Estimates for ideal, clean interfaces

Crystal; Method; Remark; Work of separation [J/m²]
PtCoO2 (01-12)/niobium gallium carbide (10-10) interface; ML-predicted r²SCAN+rVV10; -; 2.24
CaTi2O4 (021)/Li2PdO2 (001) interface; ML-predicted r²SCAN+rVV10; this method failed a lab check: work of separation; 3.89
Im-3m Na(110) on P63/m Ba4Ta2O9(10-10); ML-predicted r²SCAN+rVV10; this method failed a lab check: work of separation; 0.41
tungsten disulfide (0001)/indium borate (10-11) interface; ML-predicted r²SCAN+rVV10; -; 0.3
rhodium (110)/ZrW2 (111) interface; ML-predicted r²SCAN+rVV10; -; 5.89
R-3m MgCN2(01-12) on Pnma SrCaSi(001); ML-predicted r²SCAN+rVV10; -; 0.67
tantalum disulfide (0001)/Co2FeSi (110) interface; ML-predicted r²SCAN+rVV10; -; 1.66
rubidium selenide (110)/lithium peroxide (0001) interface; ML-predicted r²SCAN+rVV10; -; 0.97
thorium monoselenide (100)/indium monoselenide (0001) [P-6m2] interface; ML-predicted r²SCAN+rVV10; this method failed a lab check: work of separation; 0.45
Pnma HfSi(110) on F-43m ZnTe(110); ML-predicted r²SCAN+rVV10; this method failed a lab check: work of separation; 1.04
osmium (0001)/SrMg2As2 (10-11) interface; ML-predicted r²SCAN+rVV10; this method failed a lab check: work of separation; 1.48
tungsten disilicide (101)/GST124 (0001) interface; ML-predicted r²SCAN+rVV10; this method failed a lab check: work of separation; 0.82
NbIr (101)/V2B3 (111) interface; ML-predicted r²SCAN+rVV10; -; 4.71
NbIr (100)/tantalum hemicarbide (0001) interface; ML-predicted r²SCAN+rVV10; -; 5.99
TaNi2 (112)/HfPdSn (100) interface; ML-predicted r²SCAN+rVV10; this method failed a lab check: work of separation; 3.84
Cmmm Ta5B6(010) on Pm-3m Ni3Si(110); ML-predicted r²SCAN+rVV10; -; 5.75